## K2AgGaAs2 (Ibam, orthorhombic)
ML-r2SCAN+rVV10 results
cohesion energy calculated with SO coupling: 2.87 eV per atom

## LaIn6Bi (C2/m)
ML-r²SCAN results
predicted energy gap including spin-orbit interaction: 0.00 eV

## Hf5Sb7Te7Au2 (P4/nmm, tetragonal)
ML-r²SCAN results
interband ε2 at 1.25 eV: 19.5

## Fe7O4(AsO4)4 (P-1, triclinic)
ML-r2SCAN+U results
μ0M: 0.006 T

## La3Ga5PdO14 (P321, trigonal), at a temperature of 300 K
ML-r²SCAN results
c-axis lattice thermal conductivity: 1.31 W/m-K

## BaSnS3 (P2_1, monoclinic)
ML-r²SCAN results
vibrational Helmholtz energy A_vib at 298 K: -30 meV/atom

## SrMo2Zn2C (P4/mmm)
ML-r²SCAN results
interband ε2 at 0.5 eV: 34.8

## ScHfZrIn (P4/nmm, tetragonal)
ML-r²SCAN results
color coordinate L*: 79.5

## K2Si2SbSe (P4mm)
ML-r²SCAN results
D(EF): 0.210 per eV per atom

## Sc5In4Ge2Ir2Rh3 (Cmcm)
ML-r²SCAN results
minimum unscreened plasma energy over polarizations: 1.91 eV

## Fe15Cr16OsMg48 (R3, rhombohedral)
ML-B3LYP results
predicted energy gap including spin-orbit interaction: 0.40 eV

## CeAuGe3 (I4mm, tetragonal)
ML-r²SCAN results
ΔHf (incl. SOC): -0.44 eV per atom